Properties predicted by machine learning for materials that may not exist (not simulated directly):

ML-r2SCAN run on FeNiGaAl in No. 47, (111) surface finished: work function = 4.65 eV
ML-r2SCAN run on ordered NaGa0.5In1.5 in No. 166, (10-11) surface finished: work function = 3.24 eV
ML-r2SCAN run on Ni2Pd4Zn in No. 12, (20-1) surface finished: work function = 4.68 eV
ML-r2SCAN run on ZnIr3RuRh3 in No. 62, (101) surface finished: work function = 4.85 eV